ML-r2SCAN meta-GGA predicts that monoclinic Y2Pt6P (C2/m) has a plasma frequency ωp of 3.72 eV.
ML-r2SCAN meta-GGA predicts that La3Pd4Si2 (C2/m) has a plasma frequency ωp of 2.88 eV.
ML-r2SCAN meta-GGA gives rhombohedral PrCo3Si3Ge (R3m) a plasma frequency ωp of 3.74 eV.
ML-r2SCAN meta-GGA gives Zr3TiAs4Os4 (Pnma) a plasma frequency ωp of 2.13 eV.
ML-r2SCAN meta-GGA gives SNbRu (P3m1) a plasma frequency ωp of 4.49 eV.
ML-r2SCAN meta-GGA gives tetragonal Pt6AuSn (P4/mmm) a plasma frequency ωp of 4.94 eV.
ML-r2SCAN meta-GGA gives TiTa4Nb2 (Imma) a plasma frequency ωp of 5.12 eV.
ML-r2SCAN meta-GGA gives trigonal Ta3Ga2O (P31m) a plasma frequency ωp of 3.34 eV.
ML-r2SCAN+rVV10 predicts that monoclinic In3SnSe6 (P21/m) has a plasma frequency ωp of 1.30 eV.
ML-r2SCAN meta-GGA predicts that tetragonal HfLaGe (I4/mmm) has a plasma frequency ωp of 2.93 eV.
ML-r2SCAN meta-GGA gives monoclinic Rh2PdPt6 (C2/m) a plasma frequency ωp of 5.69 eV.
ML-r2SCAN meta-GGA predicts that orthorhombic TaCoNiPt (Pmmm) has a plasma frequency ωp of 2.87 eV.
ML-r2SCAN+rVV10 predicts that cubic SnV4Se8 (F-43m) has a plasma frequency ωp of 0.93 eV.
ML-r2SCAN meta-GGA gives hexagonal Y3In3Mn2 (P-62m) a plasma frequency ωp of 2.99 eV.
ML-r2SCAN meta-GGA gives Hf2V4Ni24Mo3 (Cmme) a plasma frequency ωp of 2.17 eV.
ML-r2SCAN meta-GGA predicts that Cu2GeB2RuRh5W3 (P4/mbm) has a plasma frequency ωp of 3.53 eV.